Formula, Symmetry, Case, Theory, E_form [eV]
lanthanum(III) sulfate, R-3c, "neutral V_O defect, O-rich", ML-r²SCAN, 3.10
Au3Pd4Cd3TiZr3, Cmm2, "neutral V_Au defect, Au-rich", ML-r²SCAN, 1.73
MnTiBiO6, P312, "neutral V_O defect, O-rich", ML-r²SCAN, 1.30
IrSnBiO6, P4mm, "neutral V_O defect, O-rich", ML-r²SCAN, 2.22
cadmium diarsenide, P43212, "neutral V_Cd defect, Cd-rich", ML-r²SCAN, 2.51
Mo3InN5, Cmcm, "neutral V_N defect, N-rich", ML-r²SCAN, 1.30
Zr2Sb3In2, R-3m, "neutral V_Zr defect, Zr-rich", ML-r²SCAN, 1.65
Co8MgY7Si8, Immm, "neutral V_Si defect, Si-rich", ML-r²SCAN, 3.31